Surrogate-model predictions for known or invented materials (not first-principles results):

B1 Ga2 Ta6 [No. 225] | ML-r2SCAN, quasi-harmonic to first order | r2SCAN-calculated average linear thermal expansivity at room temperature 6.8 ppm/°C